compound  theory  remark  result
amorphous Si₀.₇₅B₀.₁₃Ge₀.₁₂O₁.₉₃₅  ML-DFT (r2SCAN)  a learned potential made the glass  static k value 3.89
amorphous Fe₀.₆₁Nb₀.₀₄B₀.₃₅  ML-DFT (r2SCAN)  a learned potential made the glass; the modulus is about 15% above a fully relaxed glass's  E 215 GPa